Estimates, from a fitted model

Columns: ML-estimated bulk modulus K [GPa]; ML-estimated rigidity [GPa]; ML-estimated total thermal conductivity [W/(m K)]
Cs-Rb compound Cs1.77Rb0.23 is 2.13 0.80 16
Zr2N3 (zirconium nitride) is 222 134 7.4
Cs0.83Fe1.72Se1.99S0.01 is 21.7 11.8 1.2
SrTl2P2O9 is 78 34.0 1.7
Pr2SO6 is 111 44.7 2.8
Ba2Yb2Se5 is 50.0 24.4 1.0
CrGe2 is 118 85 3.9
BaCe0.72Y0.28O2.925 (barium cerium yttrium oxide) is 106 53 2.4
ScAlBi is 65 34.7 16
CsVN2 (cesium vanadium nitride) is 73 35.4 5.9
Mg0.01SiNi0.99 is 165 79 54
Hf-Au compound HfAu3 is 168 54 36
PO is 12.5 11.4 7.7
PNi2W3 is 319 133 9
Mn3Sb2 (manganese antimonide) is 43.3 24.6 2.8
Ba(ClO3)2 is 26.7 11.0 1.6
Pt-Zn compound Pt0.92Zn0.08 is 269 72 50
Fe(BO2)3 is 185 109 14
YNbInC (yttrium niobium indium carbide) (space group P6_3/mmc) is 120 74 25
SiPtO2 is 123 57 17
CsSi2As3 is 26.0 14.9 3.6
KLiZnP0.6As1.4O7 is 49.3 27.0 1.5
HfLa2O5 (hafnium lanthanum oxide) is 131 60 3.5
SnAs2O7 is 66 42.2 8